ML-DFT-r2SCAN gives the Pt3Cr–a-ZrO2 interface (remark: a learned potential made the glass; this method failed a lab check) an effective work function of 4.81 eV. ML-DFT-r2SCAN gives MnSb on amorphous HfO2 (remark: a learned potential made the glass; this method failed a lab check) an effective work function of 4.66 eV. ML-DFT-r2SCAN gives CaZr on amorphous ZrO2 (remark: a learned potential made the glass; this method failed a lab check) an effective work function of 3.57 eV. ML-DFT-r2SCAN gives the crystalline Ti3YN4–a-HfO2 interface (remark: a learned potential made the glass; this method failed a lab check) an effective work function of 3.54 eV. ML-DFT-r2SCAN gives the crystalline Ti3Tl–a-Al2O3 interface, with 4.5 O/nm² at the interface (remark: a learned potential made the glass; this method failed a lab check) an effective work function of 3.81 eV. ML-DFT-r2SCAN predicts that the crystalline W3Ir–a-Al2O3 interface (remark: a learned potential made the glass; this method failed a lab check) has an effective work function of 4.62 eV. ML-DFT-r2SCAN predicts that the crystalline Ru3Tl–a-HfO2 interface, with 4.5 O/nm² at the interface (remark: a learned potential made the glass; this method failed a lab check) has an effective work function of 5.13 eV. ML-DFT-r2SCAN predicts that the largely disordered CaTi–a-ZrO2 interface (remark: a learned potential made the glass; this method failed a lab check) has an effective work function of 3.52 eV.